Compound & Space group & System & Functional & Remark & Result \\
\hline
6H SiC(0001)B on I-42m Zr3GeO8(001) & - & - & ML-r2SCAN+rVV10 with HSE06 band edges & - & valence band lineup (SiC measured from Zr₃GeO₈) 2.4 eV \\
Tb4Fe2O9 & P21/c & - & ML-r²SCAN & - & electron effective mass m* 26 m_e \\
orthorhombic Ca₂TiO₄ & No. 62 & V_{O} defect & ML-r2SCAN with HSE06 band edges & further charges may be stable & donor level (+1/0) above Ev 3.8 eV \\
monoclinic Ba₂TaO(PO₄)₂F & No. 4 & - & ML-r²SCAN & - & static dielectric constant 10 \\